Predictions of a model fitted to DFT for known or invented materials.

Crystal, Theory, Remark, Conduction band offset Ec(insulator) − Ec(semiconductor) [eV]
InGaAs2/amorphous Ti2La2O7 interface, ML-r²SCAN with hybrid band edges, a learned potential made the glass; this method failed a lab check, 2.39
amorphous LuTaO4 on InGaSb2, ML-r²SCAN with hybrid band edges, a learned potential made the glass; this method failed a lab check, 2.59
monolayer MoS2/amorphous Ga2Ge2O7 interface, ML-r²SCAN with hybrid band edges, a learned potential made the glass; this method failed a lab check, 0.24
amorphous Ga0.6Y0.4O1.5 on monolayer WS2, ML-r²SCAN with hybrid band edges, a learned potential made the glass; this method failed a lab check, 1.24
GaN/amorphous Sr0.6Zr0.4O1.4 interface, ML-r²SCAN with hybrid band edges, a learned potential made the glass; this method failed a lab check, 1.67
Ge/amorphous Ti0.9Y0.1O1.95 interface, ML-r²SCAN with hybrid band edges, a learned potential made the glass; this method failed a lab check, 1.18
monolayer WSe2/amorphous Ca0.9Si0.1O1.1 interface, ML-r²SCAN with hybrid band edges, a learned potential made the glass; this method failed a lab check, 2.70
InAlAs2/amorphous Nb0.8Y0.2O2.3 interface, ML-r²SCAN with hybrid band edges, a learned potential made the glass; this method failed a lab check, 0.53
GaN/amorphous Tb0.6Nb0.4O1.9 interface, ML-r²SCAN with hybrid band edges, a learned potential made the glass; this method failed a lab check; 4f levels left out, 1.19
GaN/amorphous Zr0.8Pr0.2O1.63N0.18 interface, ML-r²SCAN with hybrid band edges, a learned potential made the glass; this method failed a lab check; 4f levels left out, 1.23
monolayer WS2/amorphous Mg0.7Zr0.3O1.3 interface, ML-r²SCAN with hybrid band edges, a learned potential made the glass; this method failed a lab check, 2.70
GaAs/amorphous Sc0.7Mg0.3O1.35 interface, ML-r²SCAN with hybrid band edges, a learned potential made the glass; this method failed a lab check, 2.04
InAs/amorphous Sm0.7Al0.3O1.5 interface, ML-r²SCAN with hybrid band edges, a learned potential made the glass; this method failed a lab check; 4f levels left out, 3.29
4H-SiC/amorphous Ge0.9As0.1O2.05 interface, ML-r²SCAN with hybrid band edges, a learned potential made the glass; this method failed a lab check, 0.15
amorphous Sc0.7Ti0.3O1.65 on monolayer WS2, ML-r²SCAN with hybrid band edges, a learned potential made the glass; this method failed a lab check, 1.44
GaAs/amorphous Al0.8Nb0.2O1.7 interface, ML-r²SCAN with hybrid band edges, a learned potential made the glass; this method failed a lab check, 1.58